| crystal | space group | case | theory | remark | result |
|---|---|---|---|---|---|
| Fe8Tl2C7 | R-3m | - | ML-r2SCAN+rVV10 | - | ΔHf 0.24 eV atom⁻¹ |
| Ac₂HfO₅ | Pnma | 300 K | ML-DFT (r2SCAN) | - | kL (no isotope scattering) 3.9 W/m·K |
| cubic CaTe(100)/cubic BeS(110) heterostructure | - | - | ML-r2SCAN+rVV10 with HSE06 band edges | - | valence band offset ΔEv (positive if lower in BeS) 1.93 eV |
| amorphous Sc2Ge2O7 on 4H-SiC | - | - | ML-r2SCAN with hybrid band edges | a learned potential made the glass; this method failed a lab check | electron injection barrier 0.46 eV |
| RbYTeSe | R3m | 300 K | ML-r2SCAN+rVV10 | - | kL (no isotope scattering) 3.02 W/m·K |
| Ti₃Pt₃Re | Fd-3m | (110) face | ML-DFT (r2SCAN) | - | γ_surf 2.17 J/m2 |
| Sc₃RuAu₂ | P4/mmm | - | ML-DFT (r2SCAN) | - | ΔHf -0.82 eV atom⁻¹ |
| Fe3Al2N3 | P-3m1 | (10-15) surface | ML-DFT (r2SCAN) | - | WF 3.96 eV |
| scandium disilicide | Cmcm | v_Si×, Si-rich growth conditions | ML-DFT (r2SCAN) | - | formation energy 0.94 eV |
| SrSn₁₅O₁₉ | R3 | (10-14) face, from the bulk band edges | ML-hybrid DFT (HSE06) | - | ionization energy 5.33 eV |
| a-Fe₄₅Hf₅P₅₀ | - | - | ML-DFT (r2SCAN) | a learned potential made the glass; the modulus is about 15% above a fully relaxed glass's | Young's modulus 153 GPa |
| cubic Co(111)/rhombohedral SnSb₂Te₄(0001) interface | - | - | ML-r2SCAN+rVV10 with HSE06 band edges | this method failed a lab check | n-type barrier height -0.20 eV |